These calculated values have been blurred a little, so none is exact

Calculations on a W(Hf)-O(i) pair in HfZrO4 (HZO) (Pc) (atomically ordered alloy) with approximate hybrid DFT (HSE06) (remark: W_Hf–O_i(-6) may not be converged; some electrons of W_Hf–O_i(-6) may be the host's own; some electrons of W_Hf(-6) may be the host's own; W_Hf(-6) may not be converged; the host may rearrange around W_Hf(-6)) yield a pairing energy (energy released on pairing) for EF at the CBM of -0.13 eV.